Surrogate-model predictions for possibly hypothetical materials (not calculations):

We ran ML-r²SCAN+rVV10 on Ca3LaTa2MoPt2 (P3m1, trigonal) and found that its Poisson ratio is 0.307.
When CuTa2S6 (C2/m, monoclinic) is calculated with ML-r²SCAN+rVV10, the resistivity times mean free path is 38.4 ×10⁻¹⁶ Ω m².